tetragonal RbICl4 in I4/mcm
functional: ML-r²SCAN+rVV10 shifted to the HSE06 gap
coefficient of direct absorption for 589 nm light: 0 per μm

cubic rubidium hydride RbH(110) surface in Fm-3m
functional: ML-r²SCAN+rVV10
offset of occupied surface levels above the VB edge: 0.32 eV

SrBaIrGa in R3m
functional: ML-r²SCAN+rVV10
C44: 1 GPa

rhombohedral lanthanum lithium sulfide La2LiS in R-3m
functional: ML-r²SCAN
reflectance at 550 nm: 48 %

orthorhombic hafnium gallium carbide Hf3GaC2 in Fmmm
functional: ML-r²SCAN
C13: 83 GPa

BaPt in P63/mmc
functional: ML-r²SCAN+rVV10
average sound speed v_avg: 1.7 km/s

trigonal Mg10O26As6 in P-3, absolute temperature 300 K
functional: ML-r²SCAN
four-phonon percentage of the total scattering rate of heat-carrying phonons: 9

monoclinic Cd3As2O8 in P2_1/c, W substituting for As (W_As), defect formation energy minimized over growth conditions
functional: ML-r²SCAN with HSE06 band edges
remark: further charges may be stable
charge-state +1 formation energy (E_F at the VB maximum): -2.0 eV

orthorhombic Hf-Ni compound Hf3Ni2 in Immm
functional: ML-r²SCAN
reflectance at 550 nm: 58 %

K2SI4 in P4/mbm
functional: ML-r²SCAN+rVV10
predicted lowest direct energy gap with spin–orbit effects: 1.8 eV

tetragonal Zn3La10GeSb2 in P4/mmm
functional: ML-r²SCAN
C12: 33 GPa

orthorhombic vanadium tantalum germanide V3Ta3Ge4 in Amm2
functional: ML-r²SCAN
r.m.s. Fermi speed: 2.3 ×10⁵ m/s